compound & method & remark & DC dielectric constant \\
\hline
amorphous germanium-antimony-tellurium-selenium (48 at.% Ge, 6 at.% Sb, 25 at.% Te and 21 at.% Se) & ML-r²SCAN & a learned potential made the glass & 27.8 \\
amorphous Si41Sr35B24 oxynitride with 7% N & ML-r²SCAN & a learned potential made the glass & 7.8 \\
a-Hf-Y-Al-O (cation ratio Hf:Y:Al = 62:26:12) & ML-r²SCAN & a learned potential made the glass & 18.1 \\
a-Hf-Si-Al-O (cation ratio Hf:Si:Al = 62:26:12) & ML-r²SCAN & a learned potential made the glass & 12.7 \\
amorphous Ba/Al/Zn-doped Ga$_2$O$_3$ (11 cation % Ba, 9 cation % Al and 4 cation % Zn) & ML-r²SCAN & a learned potential made the glass & 11.1 \\
amorphous Si86P7Zr7 oxide & ML-r²SCAN & a learned potential made the glass & 4.27 \\
a-Al-Y-Sr-O (cation ratio Al:Y:Sr = 51:28:21) & ML-r²SCAN & a learned potential made the glass & 12.0 \\
amorphous Ba/Ti/Si-doped Al$_2$O$_3$ (8 cation % Ba, 6 cation % Ti and 5 cation % Si) & ML-r²SCAN & a learned potential made the glass & 9.2 \\
a-Si$_{31.4}$B$_{4.7}$O$_{51.7}$N$_{12.1}$ & ML-r²SCAN & a learned potential made the glass & 4.37 \\
a-Si-Lu-O (cation ratio Si:Lu = 62:38) & ML-r²SCAN & a learned potential made the glass & 7.5 \\
amorphous Al-doped P$_2$O$_5$ (18 cation % Al) & ML-r²SCAN & a learned potential made the glass & 4.60 \\
a-Y$_{24.8}$Si$_{13.3}$O$_{58.2}$N$_{3.7}$ & ML-r²SCAN & a learned potential made the glass & 13.8 \\
amorphous Al68Mo32 oxynitride with 50% N & ML-r²SCAN & a learned potential made the glass & 14.4 \\
amorphous germanium-silicon-selenium-sulfur (26 at.% Ge, 19 at.% Si, 26 at.% Se and 29 at.% S) & ML-r²SCAN & a learned potential made the glass & 10.4 \\
amorphous indium-tungsten-antimony-sulfur (44 at.% In, 8 at.% W, 23 at.% Sb and 25 at.% S) & ML-r²SCAN & a learned potential made the glass & 29.7 \\
a-GaGe$_2$Se & ML-r²SCAN & a learned potential made the glass & 18.3 \\
amorphous Ge26Se28S46 & ML-r²SCAN & a learned potential made the glass & 6.18 \\
amorphous P-doped HfO$_2$ (16 cation % P) & ML-r²SCAN & a learned potential made the glass & 15.3 \\
amorphous Zr78H14Ti8 oxide & ML-r²SCAN & a learned potential made the glass & 22.8 \\
a-Hf-Ta-Si-O (cation ratio Hf:Ta:Si = 64:20:16) & ML-r²SCAN & a learned potential made the glass & 15.5 \\
amorphous indium-germanium-tellurium-sulfur (12 at.% In, 44 at.% Ge, 18 at.% Te and 26 at.% S) & ML-r²SCAN & a learned potential made the glass & 27.2 \\
a-Si$_{24.6}$B$_{11.6}$O$_{58.8}$N$_{5.1}$ & ML-r²SCAN & a learned potential made the glass & 3.85 \\
amorphous Si54B24Ge14C8 oxide & ML-r²SCAN & a learned potential made the glass & 3.96 \\
amorphous germanium-selenium-sulfur (32 at.% Ge, 59 at.% Se and 9 at.% S) & ML-r²SCAN & a learned potential made the glass & 7.8 \\
a-Sn-Ga-Zr-In-O (cation ratio Sn:Ga:Zr:In = 38:21:21:20) & ML-r²SCAN & a learned potential made the glass & 15.8 \\
a-Ti-Ta-Zn-O (cation ratio Ti:Ta:Zn = 73:18:9) & ML-r²SCAN & a learned potential made the glass & 27.8 \\
a-Ta-Ti-La-O (cation ratio Ta:Ti:La = 55:25:20) & ML-r²SCAN & a learned potential made the glass & 22.1 \\
amorphous aluminum-tellurium (49 at.% Al and 51 at.% Te) & ML-r²SCAN & a learned potential made the glass & 12.6 \\
a-Bi-Si-Nb-O (cation ratio Bi:Si:Nb = 67:17:16) & ML-r²SCAN & a learned potential made the glass & 24.1 \\
amorphous Si64Al28B8 oxide & ML-r²SCAN & a learned potential made the glass & 4.52 \\
amorphous indium-silicon (38 at.% In and 62 at.% Si) & ML-r²SCAN & a learned potential made the glass & 20.3 \\
a-Zr$_{25.9}$La$_{14.6}$O$_{31.6}$N$_{28}$ & ML-r²SCAN & a learned potential made the glass & 28.0 \\